{"compound": "Co1 Ga3 O6", "space_group": "P-1", "system": "Mg-for-Ga substitution", "method": "ML-HSE", "remark": "further charges may be stable", "(0/−) defect level above the top of the valence band [eV]": 0.75}